Estimates from a network trained on simulations for possibly hypothetical materials (not first-principles results):

Within ML-HSE06+SOC, In0.875Ga0.125As/In0.125Al0.625Ga0.25As0.375Sb0.625 on InP(001) (remark: this method failed a lab check) is found to have a hole barrier from the first layer into the second of -0.22 eV. the interface of In0.1875Al0.25Ga0.5625As with In0.5625Al0.25Ga0.1875As0.8125P0.1875, pseudomorphic on Ge(110) was studied in ML-HSE06+SOC (remark: this method failed a lab check), where its hole barrier from the first layer into the second equals -0.03 eV. Within ML-HSE06+SOC, GaAs/AlAs0.1875P0.8125 on GaP(110) (remark: this method failed a lab check) is found to have a hole barrier from the first layer into the second of 1.20 eV. the interface of In0.75Al0.1875Ga0.0625As with In0.1875Al0.8125As0.25Sb0.75, pseudomorphic on InAs(001) was studied in ML-HSE06+SOC (remark: this method failed a lab check), where its hole barrier from the first layer into the second equals -0.21 eV.